# Values estimated by a neural network for known or invented materials (not first-principles results)

Calculations on Sr3La(CN2)2F5 (Cm, monoclinic) with ML-r²SCAN (remark: without LO-TO splitting) yield a highest optical phonon frequency at Γ of 2169 cm-1.
Calculations on Li3SI (R3, rhombohedral) with ML-r²SCAN (remark: without LO-TO splitting) yield a highest optical phonon frequency at Γ of 403 cm-1.
Calculations on LiCa2Ta2VO10 (P21/c) with ML-r²SCAN (remark: without LO-TO splitting) yield a highest optical phonon frequency at Γ of 968 cm-1.
With ML-r2SCAN+rVV10, we obtain for NiPd3O6 (R3, rhombohedral) (remark: without LO-TO splitting) a highest optical phonon frequency at Γ of 599 cm-1.
With ML-r2SCAN+rVV10, we obtain for Mg2Sb4As4Se7S7 (C2/c, monoclinic) (remark: without LO-TO splitting) a highest optical phonon frequency at Γ of 364 cm-1.
Calculations on SrAuGaSe3 (P4cc, tetragonal) with ML-r2SCANh (remark: without LO-TO splitting) yield a highest optical phonon frequency at Γ of 275 cm-1.
Calculations on ZnSi3Ag2Se4S5 (P2_1/c, monoclinic) with ML-r²SCAN (remark: without LO-TO splitting) yield a highest optical phonon frequency at Γ of 567 cm-1.
With ML-r²SCAN, we obtain for Y3Bi5O12 (I-43m, cubic) (remark: without LO-TO splitting) a highest optical phonon frequency at Γ of 644 cm-1.
Calculations on ScO2 (Immm, orthorhombic) with ML-HSE (remark: without LO-TO splitting) yield a highest optical phonon frequency at Γ of 963 cm-1.
With ML-r²SCAN, we obtain for BaHfWO6 (P2_12_12_1, orthorhombic) (remark: without LO-TO splitting) a highest optical phonon frequency at Γ of 888 cm-1.
With ML-r²SCAN, we obtain for Ba2As2O5 (P21/c) (remark: without LO-TO splitting) a highest optical phonon frequency at Γ of 751 cm-1.
Calculations on BaAl2S3O (P4/nmm) with ML-r2SCAN+rVV10 (remark: without LO-TO splitting) yield a highest optical phonon frequency at Γ of 732 cm-1.